cubic Li2GaCo [Fm-3m] by ML-r2SCAN => shear modulus of elasticity 36.9 GPa
PdCu3 on InP(001) by ML-r²SCAN with HSE06 band edges (remark: this method failed a lab check) => Schottky barrier height for electrons 0.38 eV
Hf on InAlP2 (001) by ML-r2SCAN => specific interfacial energy -0.99 J m-2
KTaxSb1−xO3 (x = 0.25)/SrxPb1−xSnO3 (x = 0.5) (substrate: Sr0.5Pb0.5SnO3(001)) by an ML model of a dielectric-dependent hybrid + spin-orbit coupling (remark: this method failed a lab check) => valence-band edge of KTa0.25Sb0.75O3 above that of Sr0.5Pb0.5SnO3 -0.83 eV
monoclinic Bi5CuS8 [C2] by ML-r2SCAN => bulk elastic modulus 38.0 GPa
ThNi2 (10-11)/W2B (001) interface by ML-r²SCAN+rVV10 (remark: this method failed a lab check) => work of separation per unit area 4.25 J m-2
YVO4 (100) covered by Fe (110) by ML-r²SCAN+rVV10 (remark: this method failed a lab check) => interface separation energy 1.26 J m-2
MgSiP2 [I-42d] by ML-r2SCAN => ε_inf 7.73
SrCaInFeSb2O2 [P1] by ML-r2SCAN => estimated band gap 0.06 eV
Sc2Ti2C3 [C2/m] by ML-r2SCAN => ΔE_f -0.79 eV/atom
MgHf2O5 [Cmcm], Nb on Hf's site by ML-HSE06 (remark: further charges may be stable) => (+1/0) level relative to the valence band maximum 4.07 eV
InxGa1−xAs (x = 0.375)/In0.375Ga0.625As0.875P0.125 (substrate: InP(110)) by ML-HSE06 + spin-orbit coupling (remark: this method failed a lab check) => conduction-band edge of In0.375Ga0.625As0.875P0.125 above that of In0.375Ga0.625As 0.04 eV